Machine-learning estimates, not calculations

| compound | space group | case | functional | remark | result |
|---|---|---|---|---|---|
| cubic C | Fd-3m | Ag_C–B_C | ML-estimated HSE06 | - | binding energy (positive if they attract) (between neutral defects) 3.36 eV |
| rutile SnO2 | - | migration of the carbon interstitial, charge state +2 | estimated r2SCAN | - | migration barrier 1.32 eV |
| θ-Al2O3 | - | Te_O–Y_Al | ML-predicted HSE06 | - | binding energy (positive if they attract) (Te_O(+3) + Y_Al(+1) → Te_O–Y_Al(+4)) 1.11 eV |
| o-HfO2 | Pca21 | Re_Hf–Cr_i | surrogate HSE06 | shallow levels aren't counted | transition level above valence band (0/-1) 4.3 eV |
| α-quartz SiO2 | P3221 | interstitial Li next to interstitial Li | ML-HSE06 | - | binding energy (positive if they attract) (Li_i(+1) + Li_i(+1) → Li_i–Li_i(+2)) -1.17 eV |
| baddeleyite (ZrO2) | - | W_Zr–F_i | ML-predicted HSE06 | - | binding energy (positive if they attract) (between neutral defects) 2.6 eV |
| zincblende GaP | - | O_P–O_i | ML-predicted HSE06 | shallow levels aren't counted | transition level below conduction band (+1/-1) 0.85 eV |
| orthorhombic Si2N2O | - | migration of the chromium interstitial, charge state 0 | ML-estimated HSE06 | - | migration barrier 0.45 eV |
| bixbyite In2O3 | Ia-3 | Mo on In's site next to interstitial K | ML-estimated HSE06 | - | binding energy (positive if they attract) (Fermi level at the conduction band's bottom) -0.3 eV |
| wurtzite GaN | P63mc | Ba_Ga–P_N | estimated HSE06 | shallow levels aren't counted | transition level below conduction band (0/-1) 1.73 eV |
| wurtzite AlN | P63mc | Ge_Al–Sb_Al | ML-HSE06 | - | binding energy (positive if they attract) (Ge_Al(-1) + Sb_Al(0) → Ge_Al–Sb_Al(-1)) 0.86 eV |
| wurtzite ZnO | - | migration of the copper interstitial, charge state +2 | ML-r2SCAN | - | migration barrier 0.53 eV |
| zincblende CdTe | - | migration of the tungsten interstitial, charge state +1 | ML-predicted HSE06 | - | migration barrier 1 eV |
| diamond cubic Si | - | C_i–Cu_i | estimated HSE06 | - | binding energy (positive if they attract) (Fermi level at mid-gap) 0.94 eV |
| α-BeO | - | Ge_Be–H_i | ML-HSE06 | - | binding energy (positive if they attract) (Ge_Be(-2) + H_i(-1) → Ge_Be–H_i(-3)) -0.13 eV |
| 4H-SiC | P63mc | B_Si–F_i | estimated HSE06 | - | binding energy (positive if they attract) (B_Si(-1) + F_i(-1) → B_Si–F_i(-2)) -0.52 eV |
| zincblende GaSb | - | migration of the phosphorus interstitial, charge state -1 | estimated r2SCAN | - | migration barrier 0.67 eV |
| molybdenite (MoS2) | P63/mmc | V_Mo–N_i | surrogate HSE06 | - | binding energy (positive if they attract) (between neutral defects) 2.44 eV |
| cubic BAs | F-43m | Mg on B's site next to Na on B's site | estimated HSE06 | - | binding energy (positive if they attract) (Mg_B(-1) + Na_B(-1) → Mg_B–Na_B(-2)) 0.02 eV |
| rhombohedral LaAlO3 | R-3c | Se_O–H_i | estimated HSE06 | shallow levels aren't counted | transition level above valence band (+5/+3) 0.49 eV |
| cubic Cu2O | Pn-3m | Al_Cu–K_Cu | estimated HSE06 | - | binding energy (positive if they attract) (Al_Cu(0) + K_Cu(0) → Al_Cu–K_Cu(0)) 0.12 eV |
| zincblende Si0.5Ge0.5 | - | As_Si–Sr_Si, ordered alloy phase | surrogate HSE06 | shallow levels aren't counted | transition level above valence band (0/-1) 0.5 eV |
| β-Si3N4 | - | migration of the vanadium interstitial, charge state +1 | ML-r2SCAN | - | migration barrier 0.61 eV |
| tungstenite (WS2) | P63/mmc | Cl_S–Ga_W | ML-predicted HSE06 | shallow levels aren't counted | transition level above valence band (-1/-2) 0.62 eV |
| monoclinic InGaZnO4 | P2/m | Li_Zn–Sr_Ga, ordered alloy phase | surrogate HSE06 | - | binding energy (positive if they attract) (Fermi level at mid-gap) -0.3 eV |
| zinc-blende AlAs | F-43m | Si on Al's site next to interstitial N | estimated HSE06 | - | binding energy (positive if they attract) (between neutral defects) 2.1 eV |
| MgO | Fm-3m | Sb migration by the interstitial mechanism, rock-salt, charge +1 | surrogate r2SCAN | - | migration barrier 0.94 eV |
| zincblende InP | - | migration of the C_P–V_P pair, charge state 0 | ML-estimated r2SCAN | - | migration barrier 2.19 eV |
| anatase TiO2 | - | P_O–Cl_i | surrogate HSE06 | - | binding energy (positive if they attract) (P_O(-1) + Cl_i(-1) → P_O–Cl_i(-2)) 0.27 eV |
| hexagonal La2O3 | - | Mo_La–V_La | surrogate HSE06 | shallow levels aren't counted | transition level below conduction band (-5/-6) 0.02 eV |
| cubic ZnTe | F-43m | As_Te–Cd_Zn | ML-HSE06 | - | binding energy (positive if they attract) (Fermi level at the valence band's top) 0.3 eV |
| zincblende GaAs | - | Mo_Ga–V_Ga | ML-HSE06 | shallow levels aren't counted | transition level above valence band (+1/0) 0.01 eV |